Estimated by a model fitted to DFT

Crystal & Functional & Remark & W_sep [J m-2] \\
\hline
Fm-3m Ac(111) on Pm-3n V3Sn(111) & estimated r2SCAN+rVV10 & - & 2.6 \\
P63/mmc Zr(10-10) on I23 Bi12GeO20(100) & estimated r2SCAN+rVV10 & this method failed a lab check: work of separation & 4.3 \\
Pd(001) on TiSi(001) (FeB structure) & estimated r2SCAN+rVV10 & this method has passed no lab check, and failed one on pairs that react & 4.2 \\
film of tetragonal Co2B(101) on tetragonal AgAuF4(110) & estimated r2SCAN+rVV10 & this method failed a lab check: work of separation & 1.8 \\
film of hexagonal YbSi2(10-11) on cubic ScF3(110) & estimated r2SCAN+rVV10 & this method failed a lab check: work of separation & 1 \\
I4/m Ba2CaWO6(110) on I-42d CdGeAs2(100) & estimated r2SCAN+rVV10 & - & 1.3 \\
film of rhombohedral Sb(0001) on orthorhombic Y3Ge4(001) & estimated r2SCAN+rVV10 & - & 0.9 \\
film of monoclinic As2Te3(100) on cubic RbF(100) & estimated r2SCAN+rVV10 & - & 0.2 \\